Ti15Ga3Co20Ru2 [P63/mmc]
functional: ML-r2SCAN meta-GGA
remark: without LO-TO splitting
highest optical phonon frequency at Γ: 348 cm⁻¹

Gd₂Y₃Al₃Tl₂O₁₅ [P1̄, triclinic]
functional: ML-HSE06 hybrid DFT
estimated band gap E_g: 3.43 eV

PdAgAuIn [F4̄3m, cubic], V_Au× defect, μ_Au at the Au-rich limit
functional: ML-r2SCAN meta-GGA
defect formation energy: 0.55 eV

SrHfSiS₅ [P2₁/m, monoclinic]
functional: ML-r2SCAN meta-GGA
enthalpy of formation: -1.59 eV/atom

monolayer PbI₂ supported on TaC(100)
functional: ML-r²SCAN+rVV10 with HSE06 band edges
remark: this method failed a lab check
Schottky barrier to the conduction band: -0.49 eV

Zr3Sn9Bi16O48 [Cc]
functional: ML-r2SCAN meta-GGA
static relative permittivity: 46.4

monolayer BiOBr supported on Ni(100)
functional: ML-r²SCAN+rVV10 with HSE06 band edges
remark: this method failed a lab check
Schottky barrier to the conduction band: -0.50 eV

largely disordered Zr₃Ti on ZrO₂, interfacial oxygen 2 nm⁻²
functional: ML-r2SCAN meta-GGA
remark: a learned potential made the glass
unrelaxed W_sep: 4.38 J/m^2